Estimates, from a fitted model

# ML-estimated Debye temperature θ_D [K]
Li3HoSe3: 280
SrNi2Al: 270
NdCu2Si2: 420
CsS2Ni3: 220
DyNi2Si2C: 420
LaTaNb: 160
Ti0.3Ta0.7: 220
Fe2SbC: 340
Ba2Fe10Ge3Se18: 220
Na3Al3SiSe8: 200
Cu3H5SeN2ClO: 260
In2RhPd: 250
Mn2W (Pmn21, orthorhombic): 400
LaOs4Mg12: 300
PrP2Pt (P4/nmm): 300
HfMgZrMoIr (Im-3m, cubic): 280
CeGa4Co (Cmcm): 320
MgSi (Cmcm, orthorhombic): 500
LuGaAs2: 240
NaCoSiH2O5: 550
Ce2Si5F3: 360
Ce2Sb3Si5: 290
Ta0.92Zr0.08: 250
SrSnSe4Cu2: 220